Machine-learning estimates, not calculations

- monoclinic HfO2, H at an interstitial site and an interstitial Cu atom on neighbouring sites: ML-HSE06 (remark: shallow levels aren't counted) transition level above valence band (+3/+2) 2.06 eV